Estimated by a model fitted to DFT

With surrogate r2SCAN+rVV10, we obtain for Ni(111) on Nb2C(01−11) (anti-CdI2 structure) (remark: this method has passed no lab check, and failed one on pairs that react) an interface separation energy of 4.02 J/m².
With surrogate r2SCAN+rVV10, we obtain for orthorhombic Nb₂B₃(010) on top of cubic BaNbO₃(100) a work of separation per unit area of 2.6 J/m².
Calculations on monoclinic Al₂O₃(100) on top of tetragonal PbClF(001) with surrogate r2SCAN+rVV10 yield a work of separation per unit area of 0.34 J/m².
Calculations on hexagonal Sr(0001) on top of α-CaF₂(111) with surrogate r2SCAN+rVV10 (remark: this method failed a lab check: work of separation) yield a work of separation per unit area of 0.36 J/m².
Calculations on the interface between V(110) and OsB₂(110) with surrogate r2SCAN+rVV10 (remark: this method has passed no lab check, and failed one on pairs that react) yield an interface separation energy of 5.41 J/m².
Calculations on the interface between Tl(0001) and ZrSiO₄(101) with surrogate r2SCAN+rVV10 (remark: this method failed a lab check: a work of adhesion's change between two substrates) yield an interface separation energy of 0.78 J/m².
Calculations on trigonal Sb₂Te(0001) on top of monoclinic CuAl(001) with surrogate r2SCAN+rVV10 yield a work of separation per unit area of 1.15 J/m².
With surrogate r2SCAN+rVV10, we obtain for β-ZrMo₂O₈(001) on top of orthorhombic BaB₂Se₆(001) a work of separation per unit area of 0.4 J/m².